Surrogate-model predictions

a hexagonal Ta2AlC (0001)/trigonal Ge2As2Te5 (0001) stack was studied in ML-r2SCAN+rVV10 (remark: this method failed a lab check: work of separation), where its work of separation (WoS) equals 2.2 J m⁻². Within ML-r2SCAN+rVV10, a hexagonal SrPd5 (0001)/tetragonal TiAl3 (001) stack is found to have a work of separation (WoS) of 5.09 J m⁻². Within ML-r2SCAN+rVV10, a hexagonal Nb2GaC (0001)/cubic Laves phase YRh2 (110) stack is found to have a work of separation (WoS) of 4.84 J m⁻². Within ML-r2SCAN+rVV10, W(110) on PdSi(111) (MnP structure) (remark: this method has passed no lab check, and failed one on pairs that react) is found to have an interfacial cleavage energy of 4.24 J m⁻². Within ML-r2SCAN+rVV10, P4/mmm CuAu(001) on P63/mmc Tl(10-10) is found to have a work of separation (WoS) of 1.93 J m⁻². a fcc Cu (110)/orthorhombic perovskite YScO3 (100) stack was studied in ML-r2SCAN+rVV10 (remark: this method failed a lab check: work of separation), where its work of separation (WoS) equals 1.3 J m⁻². a tetragonal PdHg (111)/monoclinic XeF3 (11-1) stack was studied in ML-r2SCAN+rVV10 (remark: this method failed a lab check: work of separation), where its work of separation (WoS) equals 2.1 J m⁻². Within ML-r2SCAN+rVV10, P4/nmm ZrSiS(001) on P4/mbm Ta3B2(111) is found to have a work of separation (WoS) of 2.15 J m⁻². Within ML-r2SCAN+rVV10, a 1T-PtTe2 (0001)/monoclinic Ni3Sn4 (001) stack is found to have a work of separation (WoS) of 0.99 J m⁻². a cubic TaC (100)/tetragonal PdHg (110) stack was studied in ML-r2SCAN+rVV10, where its work of separation (WoS) equals 1.69 J m⁻². an orthorhombic ScGe (001)/tetragonal CuInS2 (101) stack was studied in ML-r2SCAN+rVV10 (remark: this method failed a lab check: work of separation), where its work of separation (WoS) equals 1.46 J m⁻². a bcc Cr (100)/cubic PdCu3 (100) stack was studied in ML-r2SCAN+rVV10, where its work of separation (WoS) equals 3.22 J m⁻². Within ML-r2SCAN+rVV10, P63/mmc InSe(0001) on Ibam Ba2ZnSb2(110) is found to have a work of separation (WoS) of 0.35 J m⁻². a ζ-Fe2N-type W2C (010)/hexagonal LaZn5 (11-21) stack was studied in ML-r2SCAN+rVV10, where its work of separation (WoS) equals 3.62 J m⁻². Within ML-r2SCAN+rVV10, a H-phase Ti2AlN (0001)/rhombohedral RbDyS2 (0001) stack (remark: this method failed a lab check: work of separation) is found to have a work of separation (WoS) of 0.37 J m⁻². an orthorhombic Pd2B (101)/tetragonal Zr3GeO8 (101) stack was studied in ML-r2SCAN+rVV10 (remark: this method failed a lab check: work of separation), where its work of separation (WoS) equals 1.69 J m⁻². P63/mmc Er(0001) on I4/mmm Sr4P2O(101) was studied in ML-r2SCAN+rVV10 (remark: this method failed a lab check: work of separation), where its work of separation (WoS) equals 1.3 J m⁻². Within ML-r2SCAN+rVV10, a hexagonal TaSi2 (10-11)/cubic PtSn2 (111) stack is found to have a work of separation (WoS) of 1.82 J m⁻². a tetragonal Mo2B (001)/cubic perovskite KTaO3 (100) stack was studied in ML-r2SCAN+rVV10 (remark: this method failed a lab check: work of separation), where its work of separation (WoS) equals 1 J m⁻². I4/mcm Nb5Si3(100) on Ia-3 Lu2O3(100) was studied in ML-r2SCAN+rVV10 (remark: this method failed a lab check: work of separation), where its work of separation (WoS) equals 2.2 J m⁻². a cubic V3Si (111)/hexagonal ZrB2 (0001) stack was studied in ML-r2SCAN+rVV10, where its work of separation (WoS) equals 6.21 J m⁻². a cubic CoSi2 (110)/cubic Yb (100) stack was studied in ML-r2SCAN+rVV10, where its work of separation (WoS) equals 2.78 J m⁻². Within ML-r2SCAN+rVV10, a cubic KMgF3 (100)/orthorhombic CaH2 (011) stack is found to have a work of separation (WoS) of 0.73 J m⁻². Within ML-r2SCAN+rVV10, a tetragonal TiGa3 (001)/CaCu5-type ThIr5 (10-10) stack is found to have a work of separation (WoS) of 4.33 J m⁻². Within ML-r2SCAN+rVV10, a face-centered cubic Pd (110)/hexagonal Pd2Ge (10-10) stack is found to have a work of separation (WoS) of 3.43 J m⁻². Within ML-r2SCAN+rVV10, a NaCl-type ThP (100)/hexagonal NiSb (10-11) stack is found to have a work of separation (WoS) of 2.21 J m⁻². Pm-3n Mo3Ge(100) on P63/mmc Nd(0001) was studied in ML-r2SCAN+rVV10, where its work of separation (WoS) equals 3.06 J m⁻². an α-Ga (100)/hexagonal LaCu2 (0001) stack was studied in ML-r2SCAN+rVV10, where its work of separation (WoS) equals 2.63 J m⁻². a cubic LaSe (100)/hexagonal SrAgP (10-12) stack was studied in ML-r2SCAN+rVV10 (remark: this method failed a lab check: work of separation), where its work of separation (WoS) equals 1.11 J m⁻². Within ML-r2SCAN+rVV10, a hexagonal ZrNi3 (10-10)/tetragonal Nb3B2 (111) stack is found to have a work of separation (WoS) of 5.09 J m⁻². Within ML-r2SCAN+rVV10, a tetragonal Ni2B (101)/cubic MgS (100) stack (remark: this method failed a lab check: work of separation) is found to have a work of separation (WoS) of 1.23 J m⁻². Within ML-r2SCAN+rVV10, an orthorhombic perovskite BaTiO3 (100)/tetragonal AlInAs2 (001) [zincblende (100)] stack is found to have a work of separation (WoS) of 1.2 J m⁻².